Estimates, from a fitted model

For each compound: ML-estimated energy of formation [eV per atom]; ML-estimated modulus of compression [GPa]; ML-estimated modulus of rigidity [GPa]
HfPd4 (Pnma) is -0.69, 186, 68
SCF3 is -1.32, 8.1, 4.49
Os3C is 0.08, 395, 191
V3N is -0.73, 232, 109
SnCl3 is -1.13, 14.2, 6.8
PBrO is -1.07, 11.0, 7.8
BNO4 is -0.99, 18.3, 14.0
Nd2S2O (P-3m1) is -2.98, 92, 39.6
Zr2SrNi3 is -0.30, 87, 32.9
Ca2O4S is -2.71, 60, 29.1
Mo5O9 is -2.01, 235, 93
CuSF4 is -1.62, 20.6, 10.0
lanthanum monoxide is -3.13, 129, 66
chromium dinitride is -0.38, 332, 255
LuO2 is -3.35, 185, 81
Y2Sb is -1.01, 68, 39.6
Cs2LiLuBr6 is -2.15, 18.2, 9.7
PNb2O6 is -2.73, 101, 57
titanium nitride fluoride is -2.43, 129, 76
NiCl4 is -0.64, 18.8, 11.4
RhBa2F7 is -3.28, 53, 22.6
NiCl is -0.67, 32.4, 16.0
LiRbGaH5 is -0.25, 15.8, 12.9
SbS is -0.27, 26.8, 15.5